Estimates from a network trained on simulations for real and hypothetical materials.

Calculations on cubic KRb7Mg2Cd6Cl24 (Im-3m, cubic) with ML-HSE06 yield a predicted lowest direct bandgap of 4.0 eV.
With ML-r2SCAN+rVV10, we obtain for orthorhombic Si2As2Te (Cmc21, orthorhombic) a predicted lowest direct bandgap of 0.8 eV.
Calculations on BaMgCe2N4 (Cmcm) with ML-r2SCAN yield a predicted lowest direct bandgap of 1.4 eV.
With ML-r2SCAN+rVV10, we obtain for RbAgZrS3 (Cmcm) a predicted lowest direct bandgap of 1.2 eV.